Task: estimate the ML-r2SCAN+rVV10 result for BaCu2ZrSe4 (I222) (at 300 K).
Answer: isotopically pure lattice thermal conductivity 0.66 W/mK

Q: What does ML-r2SCAN+rVV10 give for ThGe2PbBr8Cl2 (P2/m) (T = 300 K)?
A: The isotopically pure lattice thermal conductivity is 0.39 W/mK.

Q: What does ML-r2SCAN give for K3GdSb2O6 (P-3m1) (T = 300 K)?
A: The isotopically pure lattice thermal conductivity is 2.16 W/mK.

Q: What does ML-r2SCAN give for Ca2Sn2Rh2PbO11 (P-1) (temperature: 300)?
A: The isotropic average of the lattice thermal conductivity tensor at 300 K without isotopic disorder (phonon Boltzmann equation, r2SCAN meta-GGA) is 3.5 W/mK.

Q: What does ML-r2SCAN give for Mg2Sc2O5 (R3m) (at 300 K)?
A: The isotopically pure lattice thermal conductivity is 16.5 W/mK.

Q: What does ML-r2SCAN give for CuN2O6 (P-31m) (T = 300 K)?
A: The isotopically pure lattice thermal conductivity is 3.8 W/mK.

Task: estimate the ML-r2SCAN result for RaZn2NiO4 (I-42m).
Answer: isotropic average of the lattice thermal conductivity tensor at 300 K without isotopic disorder (phonon Boltzmann equation, r2SCAN meta-GGA) 3.8 W/mK

Q: What does ML-r2SCAN give for PrBO3 (Cmcm) (temperature: 300)?
A: The isotropic average of the lattice thermal conductivity tensor at 300 K without isotopic disorder (phonon Boltzmann equation, r2SCAN meta-GGA) is 5.0 W/mK.

Task: estimate the ML-r2SCAN result for CuGeSi7Te12 (P1) (temperature: 300).
Answer: isotropic average of the lattice thermal conductivity tensor at 300 K without isotopic disorder (phonon Boltzmann equation, r2SCAN meta-GGA) 0.62 W/mK

Task: estimate the ML-r2SCAN result for Ho2MgTe4 (Fd-3m) (temperature: 300).
Answer: isotropic average of the lattice thermal conductivity tensor at 300 K without isotopic disorder (phonon Boltzmann equation, r2SCAN meta-GGA) 3.3 W/mK

Task: estimate the ML-r2SCAN result for Hf2GeN4 (Fddd) (T = 300 K).
Answer: isotopically pure lattice thermal conductivity 12.1 W/mK

Q: What does ML-r2SCAN+rVV10 give for HgGeTe2 (R3m) (temperature: 300)?
A: The isotropic average of the lattice thermal conductivity tensor at 300 K without isotopic disorder (phonon Boltzmann equation, r2SCAN meta-GGA) is 0.64 W/mK.

Task: estimate the ML-r2SCAN result for Sc3AlTe6 (R3) (at 300 K).
Answer: isotopically pure lattice thermal conductivity 1.68 W/mK

Task: estimate the ML-r2SCAN+rVV10 result for Be7HgPo4Te4 (C2) (T = 300 K).
Answer: isotopically pure lattice thermal conductivity 6.8 W/mK

Q: What does ML-r2SCAN+rVV10 give for AcCdAsSe (I-4m2) (temperature: 300)?
A: The isotropic average of the lattice thermal conductivity tensor at 300 K without isotopic disorder (phonon Boltzmann equation, r2SCAN meta-GGA) is 1.89 W/mK.

Task: estimate the ML-r2SCAN result for K2Na4Li3Si6Ge3 (P-1) (T = 300 K).
Answer: isotopically pure lattice thermal conductivity 0.79 W/mK